A fitted model's guesses for known or invented materials (not calculations):

* GaAs0.5625Sb0.4375/In0.5625Al0.4375As0.75P0.25 on GaAs(001): ML-HSE06 + spin-orbit coupling (remark: this method failed a lab check) conduction-band offset (In0.5625Al0.4375As0.75P0.25 minus GaAs0.5625Sb0.4375) -0.03 eV
* junction between Hg0.5Mg0.5Te and Zn0.5Cd0.5Se, strained to InP (001): ML-HSE06 + spin-orbit coupling (remark: this method failed a lab check) conduction-band offset (Zn0.5Cd0.5Se minus Hg0.5Mg0.5Te) -0.27 eV
* junction between In0.5Al0.5As and Si0.6875Ge0.3125, strained to InP (001): ML-HSE06 + spin-orbit coupling (remark: this method failed a lab check) conduction-band offset (Si0.6875Ge0.3125 minus In0.5Al0.5As) -0.51 eV
* junction between GaSb and Al0.5Ga0.5As0.5Sb0.5, strained to InAs (001): ML-HSE06 + spin-orbit coupling (remark: this method failed a lab check) conduction-band offset (Al0.5Ga0.5As0.5Sb0.5 minus GaSb) 0.04 eV
* junction between Ge and AlAs0.8125P0.1875, strained to AlAs0.25P0.75 (110): ML-HSE06 + spin-orbit coupling (remark: this method failed a lab check) conduction-band offset (AlAs0.8125P0.1875 minus Ge) -0.19 eV
* junction between Cd0.75Mg0.25Se and In0.125Al0.125Ga0.75Sb, strained to ZnTe (001): ML-HSE06 + spin-orbit coupling (remark: this method failed a lab check) conduction-band offset (In0.125Al0.125Ga0.75Sb minus Cd0.75Mg0.25Se) 0.54 eV
* junction between In0.1875Al0.625Ga0.1875As and In0.0625Al0.875Ga0.0625P, strained to GaAs (001): ML-HSE06 + spin-orbit coupling (remark: this method failed a lab check) conduction-band offset (In0.0625Al0.875Ga0.0625P minus In0.1875Al0.625Ga0.1875As) -0.50 eV
* junction between In0.875Al0.125As0.0625P0.9375 and AlAs0.6875Sb0.3125, strained to InP (110): ML-HSE06 + spin-orbit coupling (remark: this method failed a lab check) conduction-band offset (AlAs0.6875Sb0.3125 minus In0.875Al0.125As0.0625P0.9375) 0.47 eV
* In0.1875Ga0.8125N/In0.125Ga0.875N on In0.0625Al0.9375N(0001): ML-HSE06 + spin-orbit coupling (remark: this method failed a lab check) conduction-band offset (In0.125Ga0.875N minus In0.1875Ga0.8125N) 0.19 eV
* junction between Si0.96875Sn0.03125 and Si0.875Sn0.125, strained to Ge (001): ML-HSE06 + spin-orbit coupling (remark: this method failed a lab check) conduction-band offset (Si0.875Sn0.125 minus Si0.96875Sn0.03125) 0.22 eV
* junction between Ge and ZnSe0.9375Te0.0625, strained to GaAs (001): ML-HSE06 + spin-orbit coupling (remark: this method failed a lab check) conduction-band offset (ZnSe0.9375Te0.0625 minus Ge) 0.08 eV
* junction between In0.9375Ga0.0625As0.5P0.5 and In0.3125Al0.6875As0.4375Sb0.5625, strained to GaSb (110): ML-HSE06 + spin-orbit coupling (remark: this method failed a lab check) conduction-band offset (In0.3125Al0.6875As0.4375Sb0.5625 minus In0.9375Ga0.0625As0.5P0.5) 1.03 eV
* junction between Ge and Hg0.1875Zn0.5625Mg0.25S, strained to InP (001): ML-HSE06 + spin-orbit coupling (remark: this method failed a lab check) conduction-band offset (Hg0.1875Zn0.5625Mg0.25S minus Ge) 0.17 eV
* junction between InAs0.4375P0.5625 and GaAs0.625Sb0.375, strained to InP (001): ML-HSE06 + spin-orbit coupling (remark: this method failed a lab check) conduction-band offset (GaAs0.625Sb0.375 minus InAs0.4375P0.5625) 0.25 eV
* junction between Si and ZnSe0.875Te0.125, strained to Ge (110): ML-HSE06 + spin-orbit coupling (remark: this method failed a lab check) conduction-band offset (ZnSe0.875Te0.125 minus Si) 0.36 eV
* In0.0625Al0.9375As0.3125Sb0.6875/Al0.9375Ga0.0625As on InP(001): ML-HSE06 + spin-orbit coupling (remark: this method failed a lab check) conduction-band offset (Al0.9375Ga0.0625As minus In0.0625Al0.9375As0.3125Sb0.6875) -0.29 eV